Estimated by a model fitted to DFT

Crystal, Space group, System, Method, Result
h-boron nitride, -, lanthanum–beryllium complex (La_B–Be_B), surrogate DFT-HSE06, binding energy (positive if they attract) (Fermi level at the valence band's top) 1.84 eV
elemental silicon, -, manganese–niobium complex (Mn_i–Nb_Si), estimated DFT-HSE06, binding energy (positive if they attract) (Nb_Si(+1) + Mn_i(+1) → Nb_Si–Mn_i(+2)) 0.25 eV
alpha-aluminum(III) oxide, "R-3c, No. 167", iron–strontium complex (Fe_i–Sr_Al), estimated DFT-HSE06, binding energy (positive if they attract) (Sr_Al(0) + Fe_i(+3) → Sr_Al–Fe_i(+3)) 0.94 eV
gallium mononitride, -, gallium–zirconium complex (Ga_i–Zr_Ga), ML-predicted DFT-HSE06, binding energy (positive if they attract) (Zr_Ga(+1) + Ga_i(+3) → Zr_Ga–Ga_i(+4)) -0.98 eV
monoclinic zirconium(IV) oxide, -, tin–iron complex (Sn_Zr–Fe_Zr), ML-predicted DFT-HSE06, binding energy (positive if they attract) (Fe_Zr(+1) + Sn_Zr(+1) → Fe_Zr–Sn_Zr(+2)) 0.02 eV
zinc monoxide, -, nitrogen–carbon complex (N_O–C_O), ML-estimated DFT-HSE06, binding energy (positive if they attract) (C_O(+2) + N_O(+1) → C_O–N_O(+3)) 3.56 eV
cubic boron monoarsenide, -, sulfur–nitrogen complex (S_As–N_As), ML-predicted DFT-HSE06, binding energy (positive if they attract) (N_As(-1) + S_As(+1) + e⁻ → N_As–S_As(-1)) 0.86 eV
diamond-cubic Ge, Fd-3m, F on Ge's site next to interstitial Cr, estimated DFT-HSE06, binding energy (positive if they attract) (F_Ge(-1) + Cr_i(0) → F_Ge–Cr_i(-1)) 1.91 eV
monoclinic HfO2, P21/c, "In on Hf's site next to interstitial vanadium (V, which isn't a vacancy)", estimated DFT-HSE06, binding energy (positive if they attract) (In_Hf(-1) + vanadium_i(0) → In_Hf–vanadium_i(-1)) 0.29 eV
bixbyite diindium trioxide, -, zinc–iodine complex (Zn_In–I_O), ML-estimated DFT-HSE06, binding energy (positive if they attract) (I_O(+3) + Zn_In(+1) → I_O–Zn_In(+4)) 1.73 eV
2H-tungsten(IV) selenide, -, phosphorus–sodium complex (P_W–Na_W), estimated DFT-HSE06, binding energy (positive if they attract) (Na_W(-2) + P_W(-1) → Na_W–P_W(-3)) 0.37 eV
2H-tungsten(IV) sulfide, "P63/mmc, No. 194", copper–lithium complex (Cu_i–Li_W), ML-estimated DFT-HSE06, binding energy (positive if they attract) (Li_W(-3) + Cu_i(+1) → Li_W–Cu_i(-2)) 2.13 eV
4H-carborundum, -, hydrogen–palladium complex (H_i–Pd_C), estimated DFT-HSE06, binding energy (positive if they attract) (Pd_C(-1) + H_i(-1) → Pd_C–H_i(-2)) 0.63 eV
ordered Hf0.5Zr0.5O2, "Pc, No. 7", "yttrium–phosphorus complex (Y_Hf–P_O), atomically ordered alloy", ML-DFT-HSE06, binding energy (positive if they attract) (P_O(-1) + Y_Hf(-1) → P_O–Y_Hf(-2)) -0.26 eV
α-quartz GeO2, P3121, "interstitial Ni next to interstitial vanadium (V, which isn't a vacancy)", ML-DFT-HSE06, binding energy (positive if they attract) (between neutral defects) 0.7 eV
aluminium nitride, -, oxygen–chlorine complex (O_N–Cl_N), surrogate DFT-HSE06, binding energy (positive if they attract) (between neutral defects) 1.09 eV